{"formula": "amorphous Al42Sr39La15Nb4 oxide", "xc": "ML-r2SCAN with HSE06's shift", "remark": "a learned potential made the glass; this method failed a lab check", "n (λ = 633 nm)": 1.789}